Learned estimates of DFT results for possibly hypothetical materials:

## film of cubic K₃OI(110) on monoclinic La₂SiO₅(010)
ML-r²SCAN+rVV10 results
shortest distance across the interface: 2.43 Å